Estimates, from a fitted model

compound | ML-estimated energy gap [eV]
DyFeSe3 (Pnma) = 0.56
CsK2Ta0.4V0.6S4 = 2.3
Na3ScAl2Si6Se18 = 2.4
Y2Mg3Tl2P2Se12 = 2.0
TlHgPb2I2Cl5 = 2.9
Cd3As0.91P1.09 = 0.24
Al0.77In0.23N = 4.1
KBS1.6Se0.4 = 3.1
Cu2CdGe0.99Te0.01O4 = 1.6
SrCuSe0.94Te0.06F = 2.7
BaMgBi0.94Os0.06F = 0.79
K2TiAg2O4 = 2.9
Sr2YTmCdSe6 = 2.3
Mg2As1.7Sb0.3S5 = 2.2
Tl2Sn0.6Ge0.4Te3 = 0.38
Cd0.94Mg0.06Se = 1.9
HfNa2Ag2Se4 = 1.9
Ca2NiTeP2O11 = 4.0
RuSi0.6Ge0.4 = 0.23
AsSiIr = 1.1
Y5GdNi2O11 (Pna21) = 3.6
Cu8Sn0.9Ge0.1S6 = 1.2
Cu2ZnSn0.91Ge0.09S4 = 1.5
Eu3Be6ZnSnAs8 = 0.8